Machine-learning estimates, not calculations

| crystal | theory | remark | work of separation (WoS) [J/m^2] |
|---|---|---|---|
| Pmmn Ag3Sn(001) on Pmn21 Cu3AsS4(110) | estimated r2SCAN+rVV10 | this method failed a lab check: work of separation | 0.7 |